{"compound": "Ir3KO5", "space_group": "C2/m, No. 12", "method": "ML-r2SCAN+U", "hole mass [m_e]": 2.42}